Machine-learning estimates, not calculations

Calculations on one Sn atom in place of a host Al atom in the first coordination shell of the Zn_Al substitutional defect in α-Al2O3 with surrogate HSE06 (remark: shallow levels aren't counted) yield a 0/-2 transition level relative to the CBM (downward) of 1.82 eV. With ML-r2SCAN, we obtain for the 0 state of P atom at an interstitial site in 4H-SiC a migration barrier of 1.52 eV. Calculations on Mn on Al's site next to Y on Al's site in wurtzite AlN in P63mc with ML-estimated HSE06 yield a complex binding energy, Mn_Al(+2) + Y_Al(0) → Mn_Al–Y_Al(+2) of 0.17 eV. Calculations on Hf on B moving with a neighbouring V_B carrying total charge -1 in BAs in F-43m (zinc-blende) with estimated HSE06 yield a kinetic barrier to long-range diffusion of 3.84 eV.